Surrogate-model predictions

Formula	Space group	System	Method	Remark	Result
theta-Al2O3	-	Sc substituting for Al next to a vacancy on the Al site	ML-predicted HSE06	shallow levels aren't counted	ε(0/-1) referenced to the valence band edge 1.17 eV
polar orthorhombic HfO2	Pca21	nearest-neighbour configuration of Mg occupying one Hf site and one Ni atom in place of a host Hf atom	ML-estimated HSE06	-	energy lowering upon pairing, Mg_Hf(-2) + Ni_Hf(-1) → Mg_Hf–Ni_Hf(-3) -0.02 eV
HfZrO4	Pc	Fe on the Hf sublattice adjacent to the Ga_Hf substitutional defect, an ordered alloy	ML-estimated HSE06	-	defect-pair binding energy for Fe_Hf(+1) + Ga_Hf(+1) → Fe_Hf–Ga_Hf(+2) 0.23 eV
bixbyite In2O3	-	complex of Re substituting for In and Si in place of one In atom	ML-estimated HSE06	-	binding energy (Fermi level at mid-gap) -0.25 eV
β-Ga2O3	C2/m	Mo on Ga's site next to interstitial vanadium (V, which isn't a vacancy)	estimated HSE	-	pair binding energy for neutral pair from neutral constituents (positive = bound) 0.7 eV
rhombohedral LaAlO3	-	Zn_Al substitution paired with a manganese atom at an interstitial site	surrogate HSE06	-	binding energy (positive if they attract) (Zn_Al(-1) + Mn_i(-1) → Zn_Al–Mn_i(-2)) 0.18 eV
2H-WSe2	P63/mmc	nearest-neighbour pair of substitutional O on the Se site and Sb substituting for W	estimated HSE06	-	binding energy associated with O_Se(0) + Sb_W(-1) → O_Se–Sb_W(-1) 0.21 eV
Si3N4	-	C atom at an interstitial site carrying total charge 0, β-phase	ML-predicted HSE06	-	migration barrier 1.14 eV